These calculated values have been blurred a little, so none is exact

| Formula | Space group | System | Method | Result |
|---|---|---|---|---|
| alpha-quartz SiO2 | P3221 | complex of one Hf atom in place of a host Si atom and Hf substituting for Si at nearest-neighbour separation | approximate HSE06 | stabilization energy of the pair in Hf_Si(-1) + Hf_Si(0) → Hf_Si–Hf_Si(-1) 0.23 eV |
| sapphire (Al2O3) | - | complex of F substituting for O and Zn in place of one Al atom | approximate HSE06 | neutral binding energy 7.61 eV |